Machine-learning estimates, not calculations

crystal & symmetry & case & theory & migration barrier [eV] \\
\hline
WSe2 & P63/mmc & Pt migration by the interstitial mechanism, bulk 2H, charge 0 & ML-estimated HSE & 1.26 \\
diamond-cubic silicon & - & interstitial tantalum diffusion, charge state -1 & surrogate HSE & 2.29 \\
tetragonal strontium titanate & - & interstitial phosphorus diffusion, charge state +3 & estimated r²SCAN & 1.21 \\
cuprite cuprous oxide & - & interstitial boron diffusion, charge state +1 & ML-estimated HSE & 1.05 \\